Machine-learning estimates, not calculations

{"compound": "periclase (MgO)", "system": "arsenic-for-oxygen substitution paired with an arsenic-for-magnesium substitution", "method": "ML-estimated HSE06", "pair binding energy for As_Mg^2+ + As_O^+ → (As_Mg–As_O)^3+ (energy released on pairing) [eV]": 1.56}
{"compound": "o-HfO2", "space_group": "Pca2_1", "system": "strontium-for-hafnium substitution paired with a selenium-for-oxygen substitution", "method": "ML-estimated HSE06", "pair binding energy for Se_O^2+ + Sr_Hf^0 → (Se_O–Sr_Hf)^2+ (energy released on pairing) [eV]": 2.48}
{"compound": "C", "space_group": "Fd-3m", "system": "N on C's site next to Zn on C's site", "method": "surrogate HSE06", "pair binding energy for N_C^+ + Zn_C^0 → (N_C–Zn_C)^+ (energy released on pairing) [eV]": 2.66}
{"compound": "diamond cubic Si", "space_group": "Fd-3m", "system": "interstitial Co next to interstitial Li", "method": "estimated HSE06", "pair binding energy for Co_i^0 + Li_i^+ → (Co_i–Li_i)^+ (energy released on pairing) [eV]": 0.13}
{"compound": "3C-SiC", "system": "boron-for-carbon substitution paired with an aluminum-for-carbon substitution", "method": "estimated HSE06", "pair binding energy for Al_C^+ + B_C^- → (Al_C–B_C)^0 (energy released on pairing) [eV]": 1.13}
{"compound": "zinc-blende GaP", "system": "oxygen interstitial defect paired with a barium-for-gallium substitution", "method": "estimated HSE06", "pair binding energy for neutral pair from neutral constituents (energy released on pairing) [eV]": 0.49}
{"compound": "CuAu-I ordered In0.5Ga0.5As", "space_group": "P-4m2", "system": "zirconium-for-indium substitution paired with a lithium-for-gallium substitution, ordered alloy", "method": "surrogate HSE06", "pair binding energy for EF at the CBM (energy released on pairing) [eV]": 0.58}
{"compound": "baddeleyite (ZrO2)", "system": "tantalum-for-zirconium substitution paired with a niobium-for-zirconium substitution", "method": "ML-HSE06", "pair binding energy for Nb_Zr^- + Ta_Zr^0 → (Nb_Zr–Ta_Zr)^- (energy released on pairing) [eV]": 0.09}
{"compound": "Si2N2O", "space_group": "Cmc21", "system": "interstitial Co next to interstitial H", "method": "ML-predicted HSE06", "pair binding energy for neutral pair from neutral constituents (energy released on pairing) [eV]": 3.35}
{"compound": "tetragonal TiSrO3", "space_group": "I4/mcm", "system": "cobalt interstitial defect paired with an yttrium-for-titanium substitution", "method": "ML-predicted HSE06", "pair binding energy for neutral pair from neutral constituents (energy released on pairing) [eV]": 3.12}
{"compound": "cassiterite (SnO2)", "system": "gallium-for-tin substitution paired with a barium-for-tin substitution", "method": "estimated HSE06", "pair binding energy for Ba_Sn^+ + Ga_Sn^0 → (Ba_Sn–Ga_Sn)^+ (energy released on pairing) [eV]": 1.43}
{"compound": "ZnGaInO4", "space_group": "P2/m", "system": "hafnium-for-indium substitution paired with a boron-for-indium substitution, ordered alloy", "method": "estimated HSE06", "pair binding energy for EF at the VBM (energy released on pairing) [eV]": -0.02}